Neural-network predictions for known or invented materials (not calculations).

[ML-r2SCAN] Dy-Ti compound Dy5Ti24 (I-43m): ρ_0λ product = 34 ×10⁻¹⁶ Ω m²
[ML-r2SCAN with spin–orbit coupling] NaHg2Si3O8(OH) (P-1): conduction-band spin splitting = 0 meV